Estimates for ideal, clean interfaces

compound, functional, work of interfacial separation [J/m²]
P-4m2 InGaP2(100) [zincblende (110)] on R-3m SrCN2(11-20), ML-estimated r²SCAN+rVV10, 0.8
ZnO2H2(010) (P2_12_12_1) on a Sr4As2O(101) (I4/mmm) substrate, ML-estimated r²SCAN+rVV10, 1.76
CuAu3(111) (Pm-3m) on an Au(111) (Fm-3m) substrate, ML-estimated r²SCAN+rVV10, 2.54
Pd3Sn(111) (Pm-3m) on a Pa(110) (I4/mmm) substrate, ML-estimated r²SCAN+rVV10, 3.65